Estimates, from a fitted model

For each compound: ML-estimated formation enthalpy [eV/atom]; ML-estimated bulk modulus [gigapascals]
CuGa2O4 (copper(II) gallate) is -1.9 181
Zn2SbBr is -0.51 34.9
Rb3Y2Br9 is -2.2 14.3
Mn0.6In2.4O4 is -1.9 169
BiRh3Br10S is -0.61 22.5
ZnSn2 is -0.03 54
NbIn4Pt3Au3 is -0.37 135
AlOF (aluminum fluoride oxide) (R-3m, No. 166) is -3.7 159
Eu2Ge2O7 is -2.7 123
CdB2Cl8 is -1.2 11.5
MgK(ReO4)3 (P6_3/m, No. 176) is -1.9 25.6
Tb3NdO6 is -3.8 149
Tm2Te3 (thulium sesquitelluride) is -1.5 40.6
CeAl8Si2C9 is -0.34 166
K2Ti3O7 is -3.1 98
Rb3Be2F7 is -3.4 27.5
TbMg5Co2O9 is -2.7 155
HfAs2 (hafnium diarsenide) is -0.9 129
Ba2B3F13 is -3.6 37.9
Ni54Os23Al23 is -0.32 223
La2YbSc2ClO7 is -3.8 120
TeSO5 is -1.3 42.3
Zr4GeAs4PbO21 is -2.4 102
Sr2GeH2O5 is -2.3 61